compound	space group	case	functional	remark	result
amorphous Sn33Te30N26In11 oxide	-	-	ML-r2SCAN+rVV10	a learned potential made the glass	Young's modulus 65 GPa
Al(111)/SrF2(110) interface	-	-	ML-r2SCAN+rVV10 with HSE06 band edges	-	φBn 2.62 eV
V3Mo3RuSi2	P-62m	-	ML-GGA-PBEsol	-	bulk modulus K 245 GPa
Ba2ZnCu6Sn3Te12	P3m1, #156	(11-20) surface	ML-r2SCAN+rVV10	-	WF 4.77 eV
AgInGeTe4	I-4, #82	bismuth-for-tellurium substitution, growth conditions most conducive to defect formation	ML-r2SCAN+rVV10 with HSE06 band edges	further charges may be stable	defect formation energy with EF halfway between the VBM and CBM 1.23 eV
magnesium titanate (MgTiO3)	R-3, #148	interstitial magnesium (Mg_i) diffusion, ion charge: 2, path: the easiest	ML-HSE06 on a learned potential's paths	-	Em 2.13 eV
SrMg7Sn8O24	C2/m, #12	erbium-for-magnesium substitution, growth conditions most conducive to defect formation	ML-r2SCAN with HSE06 band edges	further charges may be stable	defect formation energy with EF halfway between the VBM and CBM -0.40 eV
K4Mo3As10	I4/mmm	-	ML-r²SCAN	-	rigidity modulus 17.4 GPa